According to ML-DFT (r2SCAN), Co2CrGa [#21] has a shear modulus of 97 GPa.

According to ML-r2SCAN+rVV10, amorphous Bi58Si42 oxide (remark: a learned potential made the glass) has a formation energy of -2.09 eV/atom.

At the ML-DFT (r2SCAN) level, AlSb (001) with a Ta3Au overlayer shows an interface energy of 0.98 J/m².

According to ML-DFT (r2SCAN), a-Si0.49Hf0.45Al0.06O1.97 (remark: a learned potential made the glass) has a static dielectric constant of 8.8.

At the ML-r2SCAN+rVV10 with HSE06 band edges level, Pd(111) on YOF(0001) (rhombohedral oxyfluoride structure) shows an electron barrier of 3.85 eV.

At the ML-DFT (r2SCAN) level, Co2GeP [#31] shows a shear modulus of 115 GPa.

At the ML-r2SCAN with HSE06's shift level, a-Al0.67Si0.33OxNy (N/(N+O) = 0.35) (remark: a learned potential made the glass; this method failed a lab check) shows an estimated Tauc gap of 5.04 eV.

At the ML-HSE06 + spin-orbit coupling level, a Si0.09375Ge0.90625/GaAs0.125P0.875 heterostructure, pseudomorphic on GaAs(110) (remark: this method failed a lab check) shows an electron barrier from the first layer into the second of 0.17 eV.

According to ML-DFT (r2SCAN), H9C7NO3 (001) [#2] has an ionization energy of 5.52 eV.

At the ML-DFT (r2SCAN) level, YAgO2 [#62] shows a mean linear thermal expansion at 300 K of 6.3 ppm/K.

According to ML-DFT (r2SCAN), largely disordered Tl3Ir on amorphous ZrO2 with 2 O/nm² between them (remark: a learned potential made the glass) has a unrelaxed work of separation of 1.37 J/m².

At the ML-DFT (PBEsol) level, Ni3BS4 [I-42m] shows a phonon-limited resistivity at 300 K of 58 μΩ cm.

At the ML-DFT (r2SCAN) level, Sr5Ca6Si3Ni6Pd4 [#36] shows a phonon-limited resistivity at 300 K of 57 μΩ cm.

At the ML-DFT (r2SCAN) level, TlLiZn2Sb2S6 [#121] shows an energy of formation of -0.68 eV/atom.

According to ML-DFT (r2SCAN), K4CuAgSb2 [#12] (300 K) has an isotopically pure lattice thermal conductivity of 0.92 W/(m K).

According to ML-DFT (r2SCAN), InSI [Pbca] has an electronic permittivity by r2SCAN of 4.84.

According to ML-DFT (r2SCAN), Ho2SiGeCl2O6 [Pmm2] (remark: without LO-TO splitting) has a top optical phonon of 1045 cm-1.

According to ML-DFT (r2SCAN), the ScW–a-ZrO2 interface (remark: a learned potential made the glass; this method failed a lab check) has an effective work function of 3.59 eV.

According to ML-r2SCAN+rVV10, a-In0.88Sn0.07Ga0.05O1.535 (remark: a learned potential made the glass) has a formation energy of -1.78 eV/atom.

According to ML-r2SCAN+rVV10, Pa6Cu4Pt2O21 [Fd-3m] has a bulk modulus of 191 GPa.

At the ML-PBEsol + spin-orbit coupling level, Th2Tl [#140] shows a phonon-limited resistivity at 300 K of 52 μΩ cm.

According to ML-r2SCAN+U, Fe2Mn(SO4)2 (001) [#15] has an ionization energy of 5.48 eV.

According to ML-r2SCAN+rVV10, monolayer BiOCl on Rh(111) has a unrelaxed work of separation of 0.57 J/m².

According to ML-RPBE, OCo5 (10-10) [#191] has an adsorption energy of N by RPBE of -0.06 eV.